* Zn0.65W0.2Si0.15O1.55 glass: ML-r2SCAN with HSE06's shift (remark: a learned potential made the glass; this method failed a lab check) estimated E_Tauc 4.0 eV
* Ca2Mg8In4SiN12 [#8]: ML-r2SCAN effective mass of electrons 0.24 mₑ